Learned estimates of DFT results (not first-principles results)

ML-r²SCAN run on melt-quenched amorphous Si20.7Ta8.1Y8.1O40.9N22 (remark: a learned potential made the glass) finished: estimated gap with tail states = 2.80 eV
ML-HSE06 on a learned potential's paths run on Mg3Rb2Te3Se14 [R3m, rhombohedral], Se diffusing interstitially, path: the easiest finished: migration barrier = 0.60 eV
ML-r²SCAN run on FrV3O6(SeO3)2 [P63] finished: hole mass = 6.4 m_e
an ML model of a dielectric-dependent hybrid with spin–orbit coupling run on KTaO3–SrxPb1−xHfO3 (x = 0.5) heterointerface grown on LaScO3(001) (remark: this method failed a lab check) finished: hole barrier from the first layer into the second = -0.86 eV
ML-r²SCAN+rVV10 run on Au2Na6Se(01-18) surface [R-3m, rhombohedral] finished: surface energy = 0.34 J/m2
ML-PBEsol with spin–orbit coupling run on IrSnIn7Ce2 [R-3m, rhombohedral] finished: phonon-limited resistivity at 300 K = 50 μΩ cm
ML-r²SCAN run on Ti6NiSr18Si2O36 [Fmmm, orthorhombic] finished: electronic permittivity = 4.63
ML-r²SCAN run on calcium thiogallate [Cccm, orthorhombic] finished: mean lattice thermal conductivity with one isotope of each element at 300 K by the Boltzmann equation in r2SCAN = 3.06 W/(m K)